Within ML-DFT-r2SCAN, Pu2Pt3P in R-3m is found to have a σ_abs/V for a small spherical nanoparticle in water at λ = 700–1350 nm of 4.36 μm²/μm³.